Surrogate-model predictions

Crystal, Theory, Remark, Work of separation [J/m²]
SrTl(111) on BaZnO₂(101̄0), ML-r2SCAN+rVV10, this method failed a lab check: work of separation, 1.68
RbErO₂(101̄4) on PbTi₃O₇(100), ML-r2SCAN+rVV10, -, 0.96